Crystal; Space group; Theory; Hole effective mass [m_e]
MnSnO3; R3c; ML-r2SCAN+U; 5
Bi₃Th₄PaO₁₅; No. 160; ML-r2SCAN; 2.1
Cu5ScO4; Pbcn; ML-r2SCAN; 3.1
BaV₂TeO₈; No. 14; ML-r2SCAN; 4
K₆Sr₂MgB₂O₉; No. 186; ML-r2SCAN; 8
Cs₄PbF₆; No. 167; ML-r2SCAN; 7
Rb₂Ga₂As₂O₇; No. 44; ML-r2SCAN; 6
Nb₂FeCo₃PdO₉; No. 15; ML-r2SCAN+U; 9
Sb24H14; P21/c; ML-r2SCAN+rVV10; 0.5
SrPdF6; P-31c; ML-r2SCAN; 10
SrNi₄O₈; No. 166; ML-r2SCAN+U; 3
Li₂Ho₅Ag₃Te₅S₅; No. 156; ML-r2SCAN+rVV10; 0.5
KLi₂Sb; No. 225; ML-r2SCAN+rVV10; 0.5
FeAs₅; No. 15; ML-r2SCAN+U+rVV10; 1.4
Fr₂NbSCl₅; No. 107; ML-r2SCAN+rVV10; 2.8
K₂TiTeO₆; No. 225; ML-r2SCAN; 2.1
Ca₄Ga₆O₁₂Te; No. 217; ML-r2SCAN; 19
Cs2TcBr4F2; C2/m; ML-r2SCAN+rVV10; 4
Cs3Pb2US6; C2/c; ML-r2SCAN+rVV10; 2.1
Rb3Y2BiTe6; C2/m; ML-r2SCAN+rVV10; 1.0
ScIn₅O₈; No. 166; ML-r2SCAN+rVV10; 2.5
LiMgInH6; P-1; ML-r2SCAN; 1.1
SrBiPuO₆; No. 163; ML-r2SCAN; 4
K₃ScO₃; No. 12; ML-r2SCAN; 12
Pb₃TeO₆; No. 148; ML-r2SCAN; 2.3
Tl₂ReCl₂F₄; No. 12; ML-r2SCAN+rVV10; 14
Na4Zr2Si3O12; R-3m; ML-r2SCAN; 2.0
LaB₂O₄F; No. 2; ML-r2SCAN; 4
Fr₂KAlF₆; No. 225; ML-r2SCAN; 13
C₄H₁₀CdSe₄F₆N₂; No. 15; ML-r2SCAN+rVV10; 2.1
Ba₃Ta₂VO₉; No. 164; ML-r2SCAN+U; 2.7
Mg₂CdTeO₆; No. 146; ML-r2SCAN; 5